1. zinc(II) chloride (ZnCl₂) in Ibam, #72: ML-r²SCAN+rVV10 predicted band gap E_g 4.97 eV
2. NiCoSnS4 in P4/nmm: ML-r²SCAN+rVV10 predicted band gap E_g 0.00 eV
3. Cd₆Ag₅Bi in Immm, #71: ML-DFT (r2SCAN) predicted band gap E_g 0.00 eV
4. amorphous As42Sb8Sn9Te41: ML-r²SCAN+rVV10 (remark: a learned potential made the glass) ρ 5.56 g/cc
5. I41md NbP(103) on F-43m GaP(111)B: ML-r²SCAN+rVV10 with HSE06 band edges (remark: this method failed a lab check) Φ_Bn 1.52 eV
6. Dy2Ge2O7 in Fd-3m, at 300 K: ML-DFT (r2SCAN) κ_L (isotopically pure) 6.1 W m⁻¹ K⁻¹
7. junction between Ga₀.₃₁₂₅In₀.₆₈₇₅As and In₀.₆₈₇₅Al₀.₃₁₂₅As₀.₇₅Sb₀.₂₅ grown on GaSb(110): ML-HSE06 + SOC (remark: this method failed a lab check) valence band offset E_v(first layer) − E_v(second layer) -0.02 eV
8. Ag2BiXeBrF12 in C2/c: ML-r²SCAN+rVV10 shear modulus μ 10.4 GPa
9. C4H8CrO5 in C2/c, (510) surface: ML-r²SCAN+U γ_surf 0.19 J/m2
10. Hf4CoCu3 in Pmm2, (111) surface: ML-DFT (r2SCAN) electron work function 3.97 eV
11. Sc₆SeS₅ (010) surface in C2/m, #12: ML-DFT (r2SCAN) γ_surf 0.93 J/m2
12. N₂TaFe in Pmma, #51: ML-DFT (r2SCAN) predicted band gap E_g 0.00 eV
13. Sc8CSe3 in I-4m2: ML-r²SCAN+rVV10 K_0 81 GPa
14. BaAg₂Si₂ in I4/mmm, #139: ML-DFT (r2SCAN) ω_p 5.05 eV
15. amorphous (ZrO₂)₀.₇₅₈(La₂O₃)₀.₂₄₂: ML-r²SCAN with HSE06's shift (remark: a learned potential made the glass; this method failed a lab check) predicted optical band gap (Tauc) 5.20 eV
16. junction between LaLu₀.₅Al₀.₅O₃ and Ag₀.₅K₀.₅SbO₃ grown on BaSn₀.₂₅Ti₀.₇₅O₃(001): an ML model of a dielectric-dependent hybrid + SOC (remark: this method failed a lab check) conduction band offset E_c(second layer) − E_c(first layer) -4.04 eV